# Values estimated by a neural network for real and hypothetical materials

Q: What does ML-r2SCAN and HSE06 give for Ag2BeSiSe4 (#7)?
A: The static relative permittivity is 8.6.

Q: What does ML-r2SCAN, with HSE06's ε∞ give for K2Cr3O8 (I-4)?
A: The static relative permittivity is 7.5.